Predictions of a model fitted to DFT for materials that may not exist.

When amorphous Tm0.9Mg0.1O1.45 on GaN is calculated with ML-r²SCAN with hybrid band edges (remark: a learned potential made the glass; this method failed a lab check; 4f levels left out), the barrier height for electrons going from GaN to Tm0.9Mg0.1O1.45 is 1.36 eV.
We ran ML-r²SCAN with hybrid band edges on single-layer WS2 covered by BeTe (remark: a learned potential made the glass; this method failed a lab check) and found that its barrier height for electrons going from WS2 to BeTe is 1.74 eV.
When single-layer WSe2 covered by Ta0.8Al0.2O2.3 is calculated with ML-r²SCAN with hybrid band edges (remark: a learned potential made the glass; this method failed a lab check), the barrier height for electrons going from WSe2 to Ta0.8Al0.2O2.3 is 0.38 eV.
When Ge covered by Ho0.6Al0.4O1.5 is calculated with ML-r²SCAN with hybrid band edges (remark: a learned potential made the glass; this method failed a lab check; 4f levels left out), the barrier height for electrons going from Ge to Ho0.6Al0.4O1.5 is 2.80 eV.
We ran ML-r²SCAN with hybrid band edges on GaN covered by B0.9Nb0.1O1.6 (remark: a learned potential made the glass; this method failed a lab check) and found that its barrier height for electrons going from GaN to B0.9Nb0.1O1.6 is 2.73 eV.
We ran ML-r²SCAN with hybrid band edges on GaN covered by Ti0.6Ga0.4O1.1N0.47 (remark: a learned potential made the glass; this method failed a lab check) and found that its barrier height for electrons going from GaN to Ti0.6Ga0.4O1.1N0.47 is 0.51 eV.
We ran ML-r²SCAN with hybrid band edges on GaN covered by Al2Ca2O5 (remark: a learned potential made the glass; this method failed a lab check) and found that its barrier height for electrons going from GaN to Al2Ca2O5 is 1.90 eV.
We ran ML-r²SCAN with hybrid band edges on single-layer WS2 covered by NdO1.09N0.27 (remark: a learned potential made the glass; this method failed a lab check; 4f levels left out) and found that its barrier height for electrons going from WS2 to Nd1O1.09N0.27 is 2.33 eV.
We ran ML-r²SCAN with hybrid band edges on single-layer MoSe2 covered by Tb2Sn2O7 (remark: a learned potential made the glass; this method failed a lab check; 4f levels left out) and found that its barrier height for electrons going from MoSe2 to Tb2Sn2O7 is 0.49 eV.
We ran ML-r²SCAN with hybrid band edges on InP covered by La0.8Hf0.2O1.37N0.15 (remark: a learned potential made the glass; this method failed a lab check) and found that its barrier height for electrons going from InP to La0.8Hf0.2O1.37N0.15 is 2.31 eV.
When amorphous P0.6Zr0.4O2.3 on 4H-SiC is calculated with ML-r²SCAN with hybrid band edges (remark: a learned potential made the glass; this method failed a lab check), the barrier height for electrons going from 4H-SiC to P0.6Zr0.4O2.3 is 2.52 eV.
When InGaAs2 covered by HfSiO4 is calculated with ML-r²SCAN with hybrid band edges (remark: a learned potential made the glass; this method failed a lab check), the barrier height for electrons going from InGaAs2 to HfSiO4 is 3.70 eV.
We ran ML-r²SCAN with hybrid band edges on GaAs covered by Si0.7P0.3O2.15 (remark: a learned potential made the glass; this method failed a lab check) and found that its barrier height for electrons going from GaAs to Si0.7P0.3O2.15 is 3.84 eV.
When amorphous Al0.9Ta0.1O1.6 on monolayer MoS2 is calculated with ML-r²SCAN with hybrid band edges (remark: a learned potential made the glass; this method failed a lab check), the barrier height for electrons going from MoS2 to Al0.9Ta0.1O1.6 is 2.23 eV.
When 4H-SiC covered by Ga0.7Ti0.3O1.65 is calculated with ML-r²SCAN with hybrid band edges (remark: a learned potential made the glass; this method failed a lab check), the barrier height for electrons going from 4H-SiC to Ga0.7Ti0.3O1.65 is -0.07 eV.
When Ge covered by Mg0.6Ti0.4O1.4 is calculated with ML-r²SCAN with hybrid band edges (remark: a learned potential made the glass; this method failed a lab check), the barrier height for electrons going from Ge to Mg0.6Ti0.4O1.4 is 2.06 eV.
When amorphous Ta0.7B0.3O2.2 on InP is calculated with ML-r²SCAN with hybrid band edges (remark: a learned potential made the glass; this method failed a lab check), the barrier height for electrons going from InP to Ta0.7B0.3O2.2 is 1.96 eV.
When amorphous Nd0.7Si0.3O1.65 on GaN is calculated with ML-r²SCAN with hybrid band edges (remark: a learned potential made the glass; this method failed a lab check; 4f levels left out), the barrier height for electrons going from GaN to Nd0.7Si0.3O1.65 is 2.18 eV.
We ran ML-r²SCAN with hybrid band edges on single-layer WSe2 covered by La0.9Ge0.1O0.94N0.4 (remark: a learned potential made the glass; this method failed a lab check) and found that its barrier height for electrons going from WSe2 to La0.9Ge0.1O0.94N0.4 is 2.16 eV.
We ran ML-r²SCAN with hybrid band edges on amorphous Tm2S3 on In2AsP (remark: a learned potential made the glass; this method failed a lab check; 4f levels left out) and found that its barrier height for electrons going from In2AsP to Tm2S3 is 1.95 eV.
When GaSb covered by Ti0.8Ta0.2O2.1 is calculated with ML-r²SCAN with hybrid band edges (remark: a learned potential made the glass; this method failed a lab check), the barrier height for electrons going from GaSb to Ti0.8Ta0.2O2.1 is 0.87 eV.
When Si covered by TixSi1−xO2 (x = 0.7) is calculated with ML-r²SCAN with hybrid band edges (remark: a learned potential made the glass; this method failed a lab check), the barrier height for electrons going from Si to Ti0.7Si0.3O2 is 0.53 eV.
When Si covered by Al0.9Nb0.1O1.6 is calculated with ML-r²SCAN with hybrid band edges (remark: a learned potential made the glass; this method failed a lab check), the barrier height for electrons going from Si to Al0.9Nb0.1O1.6 is 1.20 eV.
We ran ML-r²SCAN with hybrid band edges on amorphous Zr0.6Dy0.4Te1.8 on monolayer MoS2 (remark: a learned potential made the glass; this method failed a lab check; 4f levels left out) and found that its barrier height for electrons going from MoS2 to Zr0.6Dy0.4Te1.8 is 1.41 eV.